{"compound": "TiWSb", "space_group": "Pnma", "method": "ML-DFT-r2SCAN", "ε″ (interband, 3 eV)": 17.8}